Output of a DFT surrogate for real and hypothetical materials (not first-principles results)

ML-DFT (r2SCAN) run on orthorhombic Y2Au4Zn5 (Fmmm) finished: 44 component of the elastic stiffness tensor in Voigt notation = 44.6 GPa
ML-DFT (r2SCAN) run on Cu2NiSn4Rh6W3 (Pmmn) finished: 44 component of the elastic stiffness tensor in Voigt notation = 75.0 GPa
ML-DFT (r2SCAN) run on ZrNbZn6Bi4 (Imm2) finished: 44 component of the elastic stiffness tensor in Voigt notation = 31.1 GPa
ML-DFT (r2SCAN) run on hexagonal CaEu2Mg2Zn4As6 (P63/mmc) finished: 44 component of the elastic stiffness tensor in Voigt notation = 36.2 GPa
ML-DFT (r2SCAN) run on tetragonal CaB5O7Cl3 (I-4) finished: 44 component of the elastic stiffness tensor in Voigt notation = 12.9 GPa
ML-DFT (r2SCAN) run on tetragonal PbLa10S16 (P-4) finished: 44 component of the elastic stiffness tensor in Voigt notation = 32.8 GPa
ML-DFT (r2SCAN) run on La3Pt2CuIn3 (P-62m) finished: 44 component of the elastic stiffness tensor in Voigt notation = 48.2 GPa
ML-r2SCAN+rVV10 run on trigonal SrCaLa4Hf2N8 (P-3m1) finished: 44 component of the elastic stiffness tensor in Voigt notation = 80.1 GPa
ML-DFT (r2SCAN) run on hexagonal Y3RhPdIn3Ge (P-6) finished: 44 component of the elastic stiffness tensor in Voigt notation = 62.4 GPa
ML-DFT (r2SCAN) run on TiMn4Al3 (P4/mmm) finished: 44 component of the elastic stiffness tensor in Voigt notation = 99.6 GPa
ML-r2SCAN+rVV10 run on tetragonal Y4In5GeTe3C (P4mm) finished: 44 component of the elastic stiffness tensor in Voigt notation = 31.3 GPa
ML-DFT (r2SCAN) run on orthorhombic Y5Si2Te2 (Cmce) finished: 44 component of the elastic stiffness tensor in Voigt notation = 35.4 GPa